Note: every value here is a machine-learned estimate of the named method's result; none was calculated or measured. Some random noise has been added.

The table lists the ML-HSE06 neutral-interstitial binding energy for the complex formed when an extra vanadium atom between lattice sites joins a vacancy decorated with three P on adjacent substitutional sites in silicon as 2.9 eV.
For the cumulative binding energy of the dopant-decorated vacancy Al2BV in Ge (remark: all defects neutral), ML-HSE06 yields 1.0 eV.
With the ML-r2SCAN functional, the segregation energy (final minus initial energy as the dopant leaves the semiconductor interior for the best interface site) for the PtGe/Si(111) heterointerface hosting the Pd_i defect (remark: an idealized interface) works out to about -1.4 eV.
Within ML-r2SCAN, the film-substrate work of separation (including relaxation, with the impurity remaining on the surface where it is more stable) for the W(110)/rock salt-type HfC(001) junction incorporating H at 0.17 monolayer coverage (remark: not checked against measurements) comes to about 2.89 J/m².
Applied to Cu(111)/rock salt-type ZrC(001) with Cl at an areal density of 10.5 nm^-2 between film and substrate (remark: this method has passed no lab check, and failed one on pairs that react), ML-r2SCAN+rVV10 gives the relaxed interfacial work of separation as 1.2 J/m².
Within ML-r2SCAN+rVV10, the impurity-modified work of separation for the Sb(0001)/ZnO(10-10) (wurtzite structure) junction incorporating F at 1.00 monolayer coverage (remark: this method failed a lab check: a work of adhesion's change between two substrates) comes to about 0.88 J/m².
We consider a pair of adjacent defects in θ-Al2O3 comprising the As_O substitutional defect and F substituting for O, for which the ML-HSE06 binding energy (cost of moving the two defects far apart, all species neutral) is 3.08 eV.
The short answer is that the ML-r2SCAN work of separation (relaxed separated slabs minus the joined interface, per unit area, with the impurity on its preferred side) for TiN(001) deposited over 1.1e15 Cl atoms per square centimetre on fluorite-type ThO2(111) (remark: not checked against measurements) is 0.2 J/m².
Q: What is the ML-r2SCAN relaxed work of separation (cost per unit area of detaching the film, with the impurity on the more favourable face) for an overlayer of Sn(100) on rock salt-type VC(110) with 10.3 atoms/nm² of H at the buried interface (remark: not checked against measurements)? A: about 0.5 J/m².
Question: For the La_Al substitutional defect and one Sb atom in place of a host Al atom on neighbouring sites in zinc-blende AlAs, what is the pair binding strength (energy by which the neutral pair lies below its separate neutral constituents) in ML-HSE06? Answer: 0.1 eV.
The ML-HSE06 data give the binding energy (neutral pair relative to its separate neutral parts, positive if bound) for the B interstitial paired with one Se atom in place of a host C atom at nearest-neighbour distance in diamond as about 1.86 eV.
The ML-HSE06 result for the pair binding strength (energy by which the neutral pair lies below its separate neutral constituents) of Br substituting for Ge next to Mo on the Ge sublattice in germanium is 1.43 eV.
Method: ML-r2SCAN+rVV10; property: relaxed work of separation (cost per unit area of detaching the film, with the impurity on the more favourable face); structure: the W(110)-on-PtCoO2(11-20) (delafossite structure) interface carrying 13.0 atoms of Zr per square nanometre (remark: this method has passed no lab check, and failed one on pairs that react); value: about 4.4 J/m².
We report the ML-HSE06 trapping energy (energy released when the neutral cluster binds one more neutral interstitial) for an extra Ru atom between lattice sites added to a complex of one vacancy and three Be on adjoining lattice sites in Ge as 2.2 eV.
Our ML-r2SCAN+rVV10 estimate of the work of separation after relaxation for Cu(001) on CaF2(111) (fluorite structure) with Mg at 0.83 monolayer coverage between them (remark: this method failed a lab check: a work of adhesion's change between two substrates) is 0.57 J/m².
